Properties predicted by machine learning for real and hypothetical materials (not calculations).

Formula; Functional; Remark; Work of adhesion (Wad) [J m-2]
bilayer V2Te2O7F2; ML-r²SCAN+rVV10; this method failed a lab check; 0.795
bilayer NiSeO3; ML-r²SCAN+rVV10; this method failed a lab check; 0.344
bilayer NiC4N2H8O4; ML-r²SCAN+rVV10; this method failed a lab check; 0.549
bilayer CrAgTe3; ML-r²SCAN+rVV10; this method failed a lab check; 0.424
bilayer SbIrSe4; ML-r²SCAN+rVV10; this method failed a lab check; 0.337
bilayer Mn(OH)2; ML-r²SCAN+rVV10; this method failed a lab check; 0.568
bilayer HgBi2S4; ML-r²SCAN+rVV10; this method failed a lab check; 0.501
bilayer TlF(H2O)2; ML-r²SCAN+rVV10; this method failed a lab check; 0.502
bilayer Ca(OH)2(H2O); ML-r²SCAN+rVV10; this method failed a lab check; 0.580
bilayer AsSe; ML-r²SCAN+rVV10; this method failed a lab check; 0.300
bilayer CoTe; ML-r²SCAN+rVV10; this method failed a lab check; 0.368
bilayer AsSnTe; ML-r²SCAN+rVV10; this method failed a lab check; 0.332